Estimates, from a fitted model

# ML-estimated cell parameter a [nm]; ML-estimated thermal conductivity κ [W/(m K)]; ML-estimated Young's modulus [GPa]
Lu0.79Pr0.21VO4 (I41/amd): 0.726, 6.5, 135
TbGaSi0.94Pb0.06O5 (P31): 0.872, 2.77, 178
YDy3(BO3)4 (R32, No. 155): 0.956, 3.26, 171
Pr3Si5Rh7W3 (P63/mmc): 0.5502, 10.5, 194
Mn3Sc0.6C0.4 (Pm-3m, No. 221): 0.5515, 6.1, 184
Cu3AlC (Pm-3m, No. 221): 0.3753, 19.3, 149
Cu0.25Zn0.75C4O8H6 (I41/a, No. 88): 1.080, 2.30, 27.7
NdAl2Pd2C (I4/mmm): 0.4367, 13.4, 149